Properties predicted by machine learning for materials that may not exist (not calculations)

crystal	symmetry	functional	result
Sn2O2Ir3B4	R-3m	ML-DFT (r2SCAN)	shear modulus 49 GPa
Sc6MgGe4Se15S	No. 6	ML-DFT (r2SCAN)	ΔEf -1.31 eV per atom
Zn3Hf3K6S4O8	No. 2	ML-hybrid DFT (HSE06)	predicted band gap Eg 3.78 eV
amorphous As35Ge15Ga15Te29Se6	-	an ML model of a learned potential	mass density (ρ) 5.02 g cm⁻³